Machine-learning estimates, not calculations

estimated r2SCAN gives the 0 state of the Ni_Si–V_Si complex in SiC (space group P63mc) (4H) a rate-limiting migration barrier of 4.26 eV.

surrogate r2SCAN predicts that the +4 state of Ti in interstitial configuration in β-Si3N4 has a migration energy of 0.5 eV.

surrogate HSE06 gives N interstitial in charge state +1 in Al2O3 (space group R-3c) (corundum) a kinetic barrier to long-range diffusion of 2.89 eV.

ML-predicted r2SCAN gives Mo on interstitial sites with charge +3 in GaSb (space group F-43m) (zinc-blende) a kinetic barrier to long-range diffusion of 1.38 eV.

ML-r2SCAN gives migration of interstitial Ru in ZnS (space group F-43m) (zinc-blende, charge +3) a long-range migration barrier of 1.24 eV.

ML-predicted r2SCAN predicts that the Zn_Au–V_Au complex in Au (fcc) has a migration barrier of 0.56 eV.

ML-predicted HSE06 gives mobile interstitial In, q = +3 in HfO2 (polar orthorhombic) a migration barrier of 2.1 eV.

ML-estimated r2SCAN gives Sb migration by the interstitial mechanism in MgO (space group Fm-3m) (rock-salt, charge +1) an activation energy for migration of 0.83 eV.

surrogate HSE06 predicts that mobile interstitial Cd with charge +2 in tetragonal ZrO2 has a migration barrier of 1.85 eV.

surrogate HSE06 predicts that Hf_int in the +2 charge state in TiO2 (rutile) has a hopping barrier for long-range diffusion of 1.83 eV.

ML-estimated r2SCAN predicts that the Pd interstitial with charge 0 in GaP (space group F-43m) (zinc-blende) has a migration enthalpy of 0.47 eV.

ML-HSE06 gives F substituting As and migrating via a As vacancy with charge +3 in zinc-blende GaAs a migration enthalpy of 2.38 eV.

estimated r2SCAN predicts that Pt interstitial [+1] in YF3 (orthorhombic) has a kinetic barrier to long-range diffusion of 1.47 eV.